Q: What does ML-r²SCAN+rVV10 give for (Ta₂O₅)₀.₄₄₄(Al₂O₃)₀.₄₀₇(SiO₂)₀.₁₄₈ glass (remark: a learned potential made the glass)?
A: The density ρ is 5.7 g/cm³.

Task: estimate the ML-r²SCAN+rVV10 result for Sn₅₄Te₄₆ glass (at.%) (remark: a learned potential made the glass).
Answer: density ρ 5.9 g/cm³